Estimated by a model fitted to DFT

B2 PrMg(100)/cubic Nb3Sn(111) interface; ML-r2SCAN+rVV10; interfacial work of separation: 2.6 J m-2